## V6PtZr [No. 200]
ML-r²SCAN results
bulk modulus K: 174 GPa

## LiCd2Zn2AlS6 [I-42d], P on S's site
an ML model of the study of a defect (r²SCAN+rVV10, against HSE06's band edges, with one trapped carrier's self-interaction removed) results
remark: further charges may be stable
defect formation energy at mid-gap under the most favorable growth conditions: 1.15 eV

## amorphous Si69Mg26Al5 oxide
ML-r²SCAN results
remark: a learned potential made the glass
formation energy per atom: -2.92 eV per atom

## amorphous Ge38Si19Se43
ML-r²SCAN with HSE06's shift results
remark: a learned potential made the glass; this method failed a lab check
estimated Tauc optical gap: 0.98 eV